ML estimates for materials that may not exist.

At the ML-r2SCAN with HSE06's shift level, amorphous (Al2O3)0.46(SiO2)0.387(Li2O)0.153 (remark: a learned potential made the glass; this method failed a lab check) shows an estimated E_Tauc of 5.99 eV.
At the ML-r2SCAN with HSE06's shift level, amorphous (MgO)0.81(BaO)0.19 (remark: a learned potential made the glass; this method failed a lab check) shows an estimated E_Tauc of 4.30 eV.
According to ML-r2SCAN with HSE06's shift, amorphous Ge37Te44Se19 (remark: a learned potential made the glass; this method failed a lab check) has an estimated E_Tauc of 0.62 eV.
At the ML-r2SCAN with HSE06's shift level, amorphous (Ta2O5)0.493(SiO2)0.507 (remark: a learned potential made the glass; this method failed a lab check) shows an estimated E_Tauc of 4.92 eV.
According to ML-r2SCAN with HSE06's shift, amorphous (ZrO2)0.765(Al2O3)0.117(P2O5)0.117 (remark: a learned potential made the glass; this method failed a lab check) has an estimated E_Tauc of 5.36 eV.
At the ML-r2SCAN with HSE06's shift level, amorphous Ag21Ge16Te53Se10 (remark: a learned potential made the glass; this method failed a lab check) shows an estimated E_Tauc of 0.40 eV.
According to ML-r2SCAN with HSE06's shift, amorphous (B2O3)0.93(Y2O3)0.07 (remark: a learned potential made the glass; this method failed a lab check) has an estimated E_Tauc of 7.35 eV.
According to ML-r2SCAN with HSE06's shift, amorphous In27Ge4As5Te64 (remark: a learned potential made the glass; this method failed a lab check) has an estimated E_Tauc of 0.79 eV.